Machine-learning estimates, not calculations

{"compound": "monoclinic HfO2", "system": "interstitial Cu next to interstitial F", "method": "surrogate HSE06", "remark": "shallow levels aren't counted", "E_C − ε(+1/0) [eV]": 3.07}